# Machine-learning estimates for real and hypothetical materials

crystal & symmetry & system & functional & work function [eV] \\
\hline
Rh$_5$V$_2$Si & #55 & (010) surface & ML-DFT-r2SCAN & 4.61 \\